Learned estimates of DFT results for known or invented materials:

ML-HSE06 gives K4W2Cl6S2·3H2O (C2/c, #15) a predicted E_gap of 2.62 eV.
ML-HSE06 with spin-orbit coupling gives CaTiGa3Co4 (P-3m1, #164) a predicted E_gap of 0.00 eV.
ML-HSE06 predicts that Mg3ScGa3Pt3Au (P3m1, #156) has a predicted E_gap of 0.00 eV.
ML-HSE06 gives LiHgAs (R-3m, #166) a predicted E_gap of 0.00 eV.
ML-HSE06 predicts that K2PbF6 (P-3m1) has a predicted E_gap of 5.66 eV.
ML-HSE06 gives Tl3AuSe2 (Ibam, #72) a predicted E_gap of 0.58 eV.
ML-HSE06 predicts that BaPr2CoS5 (P1, #1) (remark: 4f levels left out) has a predicted E_gap of 2.12 eV.
ML-HSE06 gives La3YO6 (R-3, #148) a predicted E_gap of 5.47 eV.
ML-HSE06 predicts that NaZn3InTe5 (P213, #198) has a predicted E_gap of 1.93 eV.
ML-HSE06 gives (NO2)AsF6 (C2/m, #12) a predicted E_gap of 5.92 eV.
ML-HSE06 predicts that BaInAl3As4S (R3m, #160) has a predicted E_gap of 1.69 eV.
ML-GW (G₀W₀@HSE06) predicts that Y2O2Se (P63/mmc) has a predicted E_gap of 3.93 eV.